Predictions of a model fitted to DFT for known or invented materials:

The (010) face of La2FeGe2 (C2/m, monoclinic) was studied in ML-DFT-r2SCAN, where its surface energy σ equals 1.1 J/m2.

Within ML-DFT-r2SCAN, Pd2AgAs6 (Pca2_1, orthorhombic) is found to have a shear modulus G of 42 GPa.